Machine-learning estimates (not calculations)

Sr2CaBi2Cu2O8 [Ccc2] / ML-r2SCAN+U and HSE06 / static dielectric constant κ: 17.4
SbAsS₃ [No. 2] / ML-r2SCAN / static dielectric constant κ: 13.8
CsSr₃In₂Ga₃F₁₈ [No. 149] / ML-r2SCAN / static dielectric constant κ: 13.8
MgSiAgAsP [No. 22] / ML-r2SCAN / static dielectric constant κ: 17.6